Machine-learning estimates.

We ran ML-r2SCAN meta-GGA on Sn in hcp Co at 600 K and found that its segregation free energy at grain boundaries (ΔF_seg) is -0.56 eV.

When a solid solution of zinc in cobalt at a temperature of 450 K is calculated with ML-r2SCAN meta-GGA, the segregation free energy at grain boundaries (ΔF_seg) is -0.16 eV.